Estimated by a model fitted to DFT

Calculations on Rh(111) on TiAl-ended Ti3AlN(001) (antiperovskite structure) with surrogate r2SCAN+rVV10 (remark: this method has passed no lab check, and failed one on pairs that react) yield a work of separation of 4.84 J m-2.
With surrogate r2SCAN+rVV10, we obtain for cubic Pd13Te3(100) grown on hexagonal Lu(0001) a work of separation of 4.31 J m-2.
With surrogate r2SCAN+rVV10, we obtain for rhombohedral Pt3Te4(0001) grown on cubic FeNi3(100) a work of separation of 2.13 J m-2.
With surrogate r2SCAN+rVV10, we obtain for orthorhombic Ag3Sn(100) grown on trigonal Sc2C(0001) a work of separation of 2.56 J m-2.
Calculations on cubic NdPt2(110) grown on cubic CoSi(110) with surrogate r2SCAN+rVV10 yield a work of separation of 3.16 J m-2.
Calculations on tetragonal Mo3B2(201) grown on orthorhombic PtGe2(110) with surrogate r2SCAN+rVV10 yield a work of separation of 2.82 J m-2.
With surrogate r2SCAN+rVV10, we obtain for C2/m TaAs2(10-1) on R-3m RbNdS2(10-14) (remark: this method failed a lab check: work of separation) a work of separation of 0.49 J m-2.
With surrogate r2SCAN+rVV10, we obtain for Rh(001)/Pd2Si(11−21) (remark: this method has passed no lab check, and failed one on pairs that react) a work of separation of 4.01 J m-2.
With surrogate r2SCAN+rVV10, we obtain for cubic LaPb3(100) grown on rhombohedral RbLaO2(0001) (remark: this method failed a lab check: work of separation) a work of separation of 0.38 J m-2.
With surrogate r2SCAN+rVV10, we obtain for R32 Ni3S2(01-12) on I4/m Ti5Se4(110) a work of separation of 1.35 J m-2.
Calculations on Au(001)/Ca-terminated CaSnO3(010) with surrogate r2SCAN+rVV10 (remark: this method failed a lab check: a work of adhesion's change between two substrates) yield a work of separation of 0.89 J m-2.
Calculations on orthorhombic LaAsTe(001) grown on cubic ZnSe(110) with surrogate r2SCAN+rVV10 yield a work of separation of 0.51 J m-2.
Calculations on cubic Nb3Te(100) grown on cubic NaF(100) with surrogate r2SCAN+rVV10 (remark: this method failed a lab check: work of separation) yield a work of separation of 0.62 J m-2.
Calculations on R-3m RbYS2(11-20) on P42/mnm TiO2(100) with surrogate r2SCAN+rVV10 yield a work of separation of 0.48 J m-2.
Calculations on tetragonal TiAl3(001) grown on cubic RbI(110) with surrogate r2SCAN+rVV10 (remark: this method failed a lab check: work of separation) yield a work of separation of 0.47 J m-2.
Calculations on tetragonal Zr3GeO8(001) grown on tetragonal HfO2(001) with surrogate r2SCAN+rVV10 yield a work of separation of 3.43 J m-2.
Calculations on rhombohedral BaNiF6(11-20) grown on hexagonal GaN(10-10) with surrogate r2SCAN+rVV10 yield a work of separation of 1.04 J m-2.
With surrogate r2SCAN+rVV10, we obtain for Pnma NiGe(011) on Pmn21 AgCd2GaS4(110) (remark: this method failed a lab check: work of separation) a work of separation of 0.95 J m-2.
With surrogate r2SCAN+rVV10, we obtain for Ibam Ti6Ge5(010) on Im-3m Nb(110) a work of separation of 3.75 J m-2.
With surrogate r2SCAN+rVV10, we obtain for rhombohedral MgPdF6(0001) grown on trigonal AlPO4(0001) a work of separation of 1.76 J m-2.
With surrogate r2SCAN+rVV10, we obtain for CoAl(110)/MgTiO3(10−14) (remark: this method failed a lab check: a work of adhesion's change between two substrates) a work of separation of 1.3 J m-2.
Calculations on hexagonal ZrB2(0001) grown on rhombohedral LiCoO2(10-14) with surrogate r2SCAN+rVV10 (remark: this method failed a lab check: work of separation) yield a work of separation of 4.02 J m-2.
With surrogate r2SCAN+rVV10, we obtain for Al(001)/B-terminated NbB2(0001) (remark: this method has passed no lab check, and failed one on pairs that react) a work of separation of 2.75 J m-2.
Calculations on tetragonal SrWO4(001) grown on cubic Cu3NbSe4(100) with surrogate r2SCAN+rVV10 yield a work of separation of 0.62 J m-2.